Estimates, from a fitted model

Columns: ML-estimated atomic volume Ω [Å³]; ML-estimated thermal conductivity k [W m⁻¹ K⁻¹]
BaH4Cl2S2 | 19.0, 1.0
Cs9K2Hf2Sb2O4 | 36, 0.56
SmNi4As2 | 14.4, 9
Cs2H2PbC8Cl4O6 | 17.8, 1.2
Cs4P2W5O22 | 15.9, 1.4
Ti5Bi3 | 21, 2.6
MoAs2H6S2NO | 13.7, 1.4
Cs7Fe7As8O34 | 17.0, 2.8
Ba2Nd2Cu2Sn2O11 | 13.4, 3.4
Zr5Na4O | 24, 16
SnTe2C10Cl2O10 | 18.6, 2.1
Rb2Sr3LiHoBr12 | 34, 0.46
BiS24F3 | 25, 1.0
Sr5Sc3 | 42, 3.1
LiAsH2I2O9 | 12.7, 0.9
Cs2CdF6 | 19.9, 1.1
LiScBP2HO9 | 10.8, 3.2
Eu4YHo3O12 | 14.5, 3.4
Cs0.94Rb0.06Ba2SnS4Cl | 31, 0.71
As2Pb2S4O15 | 13.8, 1.3
Na2PH15Se11 | 17.8, 1.2
TeH6C2SCl3.94Br0.06 | 16.8, 1.2
AgAs0.9P0.1Se3F6 | 17.6, 0.74
CuHgTeCl | 26, 0.64
Cs2Rb3LaSnI12 | 48, 0.29
Cr2Co3Ge3O12 | 10.4, 4.4
EuHg2O11V3 | 14.2, 1.7
Cu2P0.5As0.5H7PbO9 | 9.9, 1.5
Ce3Sb2N6 | 15.6, 5.4
hexagonal Fe2(SO3)3 (space group P6_3/m) | 13.1, 2.9
Ca2MgN2 | 16.0, 4.8
CsSi5 | 22, 11